Predictions of a model fitted to DFT for real and hypothetical materials (not calculations)

Within ML-r2SCAN+rVV10, a cubic CdS(110)/orthorhombic PdS2(001) stack (remark: this method failed a lab check) is found to have a work of separation of 0.33 J m⁻².
Within ML-r2SCAN+rVV10, P42/nmc ZrO2(001) on I-42d CuAlS2(101) (remark: this method failed a lab check) is found to have a work of separation of 1.05 J m⁻².